formula; space group; functional; energy of formation [eV per atom]
Mg₈Fe₂Ni₄B₅; P3̄; ML-r²SCAN; -0.15